## interface between Rh (001) and X2 oxyorthosilicate-structured Y2SiO5 (001)
ML-r²SCAN+rVV10 results
remark: this method failed a lab check
contact angle θ: 125 °

## interface between Sn (100) and K2NiF4-structured Sr2TiO4 (001)
ML-r²SCAN+rVV10 results
remark: this method failed a lab check
contact angle θ: 76 °

## Ag(111) on IrO2(110) (rutile structure)
ML-r²SCAN+rVV10 results
remark: this method failed a lab check
contact angle θ: 63 °

## Cd(0001) on Mo2N(100) (anti-anatase structure)
ML-r²SCAN+rVV10 results
remark: this method failed a lab check
contact angle θ: 0 °

## interface between Pb (111) and C-terminated tungsten carbide-structured MoC (0001)
ML-r²SCAN+rVV10 results
remark: this method failed a lab check
contact angle θ: 0 °

## interface between Cr (110) and scheelite-structured HfGeO4 (001)
ML-r²SCAN+rVV10 results
remark: this method failed a lab check
contact angle θ: 105 °

## Al(001) on TiSi-ended Ti5Si3(0001) (Mn5Si3 structure)
ML-r²SCAN+rVV10 results
remark: this method failed a lab check
contact angle θ: 4 °

## interface between Cu3Au (111) and Ti-terminated 312 MAX-structured Ti3AlC2 (0001)
ML-r²SCAN+rVV10 results
remark: this method failed a lab check
contact angle θ: 0 °